Estimated by a model fitted to DFT

o-HfO2 (space group Pca2_1), As_Hf–Re_Hf center | ML-HSE06 hybrid DFT | binding energy (positive if they attract) (As_Hf(-1) + Re_Hf(+1) → As_Hf–Re_Hf(0)): 0.41 eV